| crystal | symmetry | system | functional | surface energy σ [J/m²] |
|---|---|---|---|---|
| Sc5Bi4Se (scandium bismuth selenide) | I4/mmm | (110) surface plane | ML-r2SCAN | 0.45 |